Estimated by a model fitted to DFT

{"formula": "hexagonal SiC (silicon carbide)", "sg": "P6₃mc", "case": "vacancy-mediated vanadium diffusion on the Si sublattice, 4H, 2+ charge state", "xc": "estimated DFT-r2SCAN", "migration barrier [eV]": 5.59}
{"formula": "α-quartz SiO2", "case": "Al on Si's site next to interstitial Li", "xc": "estimated HSE06", "energy lowering upon pairing, Al_Si(-1) + Li_i(+1) → Al_Si–Li_i(0) [eV]": 1.28}